Learned estimates of DFT results.

According to ML-r2SCAN+rVV10 with HSE06 band edges, an In antisite on the Ga site in strontium gallium indium selenide SrGaInSe₄ in P4/nbm, No. 125 (at the chemical potential limit most favorable to the defect) (remark: further charges may be stable) has a formation energy ΔEf with the Fermi level at the center of the bandgap of 0.05 eV.
According to ML-DFT-LDA, the (10-11) surface of Ti3VGe2C2 in P3m1 has a work function φ of 4.13 eV.
At the ML-r2SCAN with hybrid band edges level, the a-Y₀.₉La₀.₁O₁.₅/SiGe heterojunction (remark: a learned potential made the glass; this method failed a lab check) shows a conduction band offset (CBO, Y₀.₉La₀.₁O₁.₅ relative to SiGe) of 1.95 eV.
According to ML-r2SCAN+rVV10, bilayer Ta₂GaSe₂ (remark: this method failed a lab check) has a separation work of 0.387 J/m2.
According to ML-r2SCAN and PBEsol+U, Ga4CrO8 in C2/m has a total (electronic + ionic) dielectric constant of 17.4.
According to ML-DFT (r2SCAN), KHfON in P4/mmm, No. 123 has an E_form of -2.12 eV/atom.
According to ML-r2SCAN+rVV10 with HSE06 band edges, a Nb₃Sn (100) contact to LuNiSb (110) (remark: this method failed a lab check) has an n-type SBH of 0.27 eV.
According to ML-r2SCAN+rVV10, VRh₃ (111) on top of triclinic HfZrO₄ (110) [baddeleyite (110)] (remark: this method failed a lab check) has an interface separation energy of 2.03 J/m2.
According to ML-r2SCAN+rVV10, amorphous Si81Y19 oxynitride with 19% N (remark: a learned potential made the glass) has a volumetric mass density of 3.06 g cm⁻³.
According to ML-hybrid DFT (HSE06), the potassium vanadium oxide K₃V₂O₆ in P3̄, No. 147 has a total (electronic + ionic) dielectric constant of 8.6.
According to ML-HSE06 + SOC, the junction between InGaAs (12.5% In) and GaSb (substrate: In₀.₃₇₅Al₀.₆₂₅As(110)) (remark: this method failed a lab check) has a valence band offset of In₀.₁₂₅Ga₀.₈₇₅As with respect to GaSb of -0.89 eV.
At the ML-HSE06 + SOC level, AlAs0.6875P0.3125/Zn0.375Cd0.25Mg0.375Se on InP(001) (remark: this method failed a lab check) shows a valence band offset of AlAs₀.₆₈₇₅P₀.₃₁₂₅ with respect to Zn₀.₃₇₅Cd₀.₂₅Mg₀.₃₇₅Se of 0.80 eV.
According to ML-r2SCAN+rVV10, amorphous Zr34Se20Te24S22 (remark: a learned potential made the glass) has a ΔE_form of -1.05 eV/atom.
At the ML-DFT (r2SCAN) level, MoN on F-terminated diamond(001) shows a specific interface energy γi of -5.41 J/m2.
At the ML model of a dielectric-dependent hybrid + SOC level, the junction between PbHf₀.₇₅Sn₀.₂₅O₃ and SrSn₀.₂₅Ti₀.₇₅O₃ (substrate: LaAl₀.₂₅Sc₀.₇₅O₃(001)) (remark: this method failed a lab check) shows a valence band offset of PbHf₀.₇₅Sn₀.₂₅O₃ with respect to SrSn₀.₂₅Ti₀.₇₅O₃ of 0.69 eV.
According to ML-hybrid DFT (HSE06), La₃(Se₂O₅)(SeO₃)₃F in P2₁, No. 4 has a predicted VBM–CBM gap of 5.30 eV.
According to ML-DFT (r2SCAN), Er₂Ta₃O₁₀(SeO₃)₂·H₂O in P2₁/m, No. 11 has a CBM effective mass of 6.5 m0.
At the ML-r2SCAN+rVV10 with HSE06 band edges level, a vacant Cs site in Cs₂SnAs₂W₃Se₁₈ in Pc, No. 7 (remark: further charges may be stable) shows a (-/0) level relative to the valence band maximum of 0.35 eV.
At the ML-r2SCAN+rVV10 level, Dy₂O₂Te (103) on top of LaSF (001), coincidence cell 2 (remark: this method failed a lab check) shows an interface separation energy of 1.02 J/m2.
According to ML-r2SCAN+rVV10, amorphous niobium silicon oxide (Si/(Nb+Si) = 0.26) (remark: a learned potential made the glass) has a ΔE_form of -2.86 eV/atom.
At the ML-DFT (r2SCAN) level, Fe/Sb site exchange in SbFe in P4/mmm, No. 123 (charge: 0) shows a ΔE for site exchange of a nearby atom pair of 2.67 eV.
According to ML-DFT (r2SCAN), Mo₃Ga/O-terminated diamond (100) has a specific interface energy γi of -1.49 J/m2.
At the ML-hybrid DFT (HSE06) level, Yb2MgGeO6 in P21/c shows a total (electronic + ionic) dielectric constant of 15.2.
According to ML-DFT (r2SCAN), the bismuth selenide Bi₂Se in P3̄m1, No. 164 has a predicted VBM–CBM gap of 0.00 eV.
According to ML-DFT (r2SCAN), the (10-11) surface of Ba3HfSn2O9 in P-3m1 has a surface energy σ of 1.41 J/m2.
At the ML-DFT (r2SCAN) level, the tantalum titanium oxide TaTiO₅ in P1̄, No. 2 shows a r2SCAN-calculated ε_inf of 5.33.
At the ML-DFT (r2SCAN) level, calcium pyrosulfate in P1̄, No. 2 shows a CBM effective mass of 0.69 m0.
At the ML-HSE06 + SOC level, the junction between ZnCdSe (37.5% Zn) and InAlAs (50% In) (substrate: InP(001)) (remark: this method failed a lab check) shows a conduction band offset of In₀.₅Al₀.₅As with respect to Zn₀.₃₇₅Cd₀.₆₂₅Se of 0.41 eV.
At the ML-hybrid DFT (HSE06) level, Cs4TeCl2 in I-42d shows a predicted VBM–CBM gap of 3.00 eV.
At the ML-r2SCAN+rVV10 with HSE06 band edges level, Pd(111) on MgGa2O4(001) (spinel structure) shows an n-type SBH of 2.13 eV.
At the ML-DFT (r2SCAN) level, Al₆V₂Si₉Pd₄ in Cmcm, No. 63 shows a rigidity modulus of 73 GPa.
According to ML-r2SCAN+rVV10 with HSE06 band edges, Cmc21 Ge2ON2(110) on P63mc CdS(10-10) has a valence band offset of Ge₂ON₂ with respect to CdS of -1.00 eV.